Estimates, from a fitted model

# ML-estimated in-plane lattice constant [Å]; ML-estimated volume per atom [Å³/atom]
TlBiF$_{6}$ [R$\bar{3}$] is 7.13 14.25
Ba$_{6}$Sn$_{2}$S$_{10}$ [P$\bar{6}$2c] is 9.69 28.4
Ce3Sb4Ag3 [I-43d] is 9.48 25.7
MnCTaN3 [Fm-3m] is 5.138 11.68
KTl2MoH6 [Fm-3m] is 9.33 15.28
K$_{2}$NaMnP$_{6}$ [I4/mmm] is 8.82 23.3
Dy$_{2}$CdSi$_{2}$ [P4/mbm] is 7.21 21.2
Sc$_{2}$P$_{7}$Pd$_{12}$ [P$\bar{6}$] is 9.52 14.73